Surrogate-model predictions

We ran ML-predicted DFT-HSE06 on the gallium–chlorine complex (Ga_Hf–Cl_i) in zircon-type HfO4Si (remark: shallow levels aren't counted) and found that its (+1/0) level relative to the valence band maximum is 0.98 eV.
When the gold–fluorine complex (Au_Si–F_i) in zinc-blende GeSi (F-43m, #216) (long-range-ordered alloy) is calculated with ML-DFT-HSE06, the pair binding energy for Au_Si⁻¹ + F_i⁺¹ → (Au_Si-F_i)⁰ (energy cost of separating the pair) is 0.65 eV.